Estimated by a model fitted to DFT

Within ML-estimated HSE, the As–Zn complex (As_N–Zn_Al) in wurtzite aluminum nitride (P63mc, #186) (remark: shallow levels aren't counted) is found to have a transition level above valence band (+1/0) of 1.41 eV. A vacancy of Zn next to interstitial Fe in wurtzite ZnO (P63mc) was studied in ML-HSE (remark: shallow levels aren't counted), where its transition level above valence band (+2/+1) equals 0.24 eV. The Si–Ta complex (Si_O–Ta_Hf) in hafnium dioxide (Pca21, #29) was studied in estimated HSE (remark: shallow levels aren't counted), where its transition level above valence band (-1/-2) equals 5.19 eV. Within ML-predicted HSE, the In–S complex (In_C–S_C) in 4H-silicon carbide (P63mc, #186) (remark: shallow levels aren't counted) is found to have a transition level above valence band (+1/0) of 2.93 eV. Within surrogate HSE, S on O's site next to interstitial C in rutile GeO2 (P42/mnm) (remark: shallow levels aren't counted) is found to have a transition level above valence band (+2/+1) of 2.34 eV. Within estimated HSE, the Cl–N complex (Cl_N–N_Ga) in α-gallium(III) nitride (remark: shallow levels aren't counted) is found to have a transition level above valence band (+2/+1) of 1.4 eV. The Y–Zn complex (Y_Si–Zn_Si) in low quartz (silicon dioxide) was studied in ML-predicted HSE (remark: shallow levels aren't counted), where its transition level above valence band (+1/0) equals 1.11 eV. Within ML-HSE, the I–F complex (I_O–F_i) in sapphire (aluminium oxide) (remark: shallow levels aren't counted) is found to have a transition level above valence band (+1/0) of 1.69 eV. Within ML-HSE, the Sr–Zr complex (Sr_Ga–Zr_Ga) in β-gallia (C2/m, #12) (remark: shallow levels aren't counted) is found to have a transition level above valence band (+1/0) of 0.6 eV. Within estimated HSE, the Ca–O complex (Ca_Zr–O_i) in ordered Hf0.5Zr0.5O2 (Pc, #7) (an ordered alloy) (remark: shallow levels aren't counted) is found to have a transition level above valence band (+2/0) of 0.88 eV. Within ML-HSE, C on O's site next to Li on Zr's site in monoclinic ZrO2 (P21/c) (remark: shallow levels aren't counted) is found to have a transition level above valence band (-1/-2) of 3.97 eV.